Estimates for ideal, clean interfaces

Within ML-r2SCAN+rVV10, a film of Pm3̄m TmIn₃(110) on Fm3̄m DyH₂(111) is found to have a work of interfacial separation of 1.44 J/m^2. Within ML-r2SCAN+rVV10, a film of P6₃/mmc Lu(101̄1) on R3̄m YOF(0001) (remark: this method failed a lab check: work of separation) is found to have a work of interfacial separation of 1.18 J/m^2. Within ML-r2SCAN+rVV10, Pm-3m FeRh(110) on Fm-3m LaS(100) is found to have a work of interfacial separation of 1.78 J/m^2. Within ML-r2SCAN+rVV10, I41/amd BaCu2O2(001) on P4mm BaTiO3(100) is found to have a work of interfacial separation of 2.55 J/m^2. a film of Cmcm TlI(010) on P6₃/mmc MoTe₂(0001) was studied in ML-r2SCAN+rVV10, where its work of interfacial separation equals 0.29 J/m^2. Within ML-r2SCAN+rVV10, I41/amd ThCl4(100) on P-62m CaP(10-10) is found to have a work of interfacial separation of 0.65 J/m^2. Within ML-r2SCAN+rVV10, a film of Fm3̄m HoTe(100) on Cmcm Hf₃AlN(001) is found to have a work of interfacial separation of 1.83 J/m^2. Within ML-r2SCAN+rVV10, a film of I4₁/amd MoB(001) on P6₃/mmc GaS(0001) (remark: this method failed a lab check: work of separation) is found to have a work of interfacial separation of 0.8 J/m^2.